Surrogate-model predictions

Q: What does surrogate r2SCAN+rVV10 give for R-3c Ga2O3(10-11)/Cmcm CaSO4(010)?
A: The ideal work of separation (W_sep) is 0.56 J/m^2.